Estimates, from a fitted model

# ML-estimated fundamental band gap [electron-volts]; ML-estimated formation enthalpy per atom [eV/atom]; ML-estimated highest Γ-point phonon frequency [cm⁻¹]; ML-estimated shear modulus G [gigapascals]; ML-estimated Debye temperature Θ_D [K]
P2.95As0.05Au (space group Im-3m) = 0.72 -0.07 510 41.3 297
Mn0.95Sn0.05O2 (space group Pa-3) = 1.21 -1.83 749 94 621
RbGeVSe0.05S4.95 = 1.39 -0.90 508 12.4 220
Al₁.₀₁Ag₁.₃₅Se₁.₆₅ = 2.11 -0.63 374 17.7 204
Ca₀.₈₆Sn₀.₁₄Se (space group Fm3̄m, no. 225) = 2.56 -1.97 213 32.3 289
Ca₃NiO₉Ta₂ = 3.78 -3.08 835 85 493
Zn₀.₅₄Mn₀.₄₆Se = 2.89 -0.84 228 20.0 233
Tl₀.₀₀₅TeMg₀.₉₉₅ = 3.51 -1.07 260 12.2 196
As₂Ba₈O₁₃ = 3.93 -2.77 742 35.3 297
Zn₀.₅₉Mn₀.₄₁TiO₃ = 2.40 -2.77 725 65 524
Eu₃Bi₄S₈.₁Se₀.₉ = 0.95 -1.20 255 24.9 209
Tb2OTe2 = 1.32 -2.40 389 28.7 209
Ag₇NbO₆ (space group Pc, no. 7) = 1.78 -0.82 640 18.6 200
Al₀.₁₂Sn₀.₈₈Te = 0.31 -0.33 128 17.9 184
Na₀.₄₉K₀.₅₁Ag₂PS₄ = 2.88 -0.57 544 14.9 227
ordered HgS₀.₇₅Se₀.₂₅ = 0.74 -0.23 292 15.5 156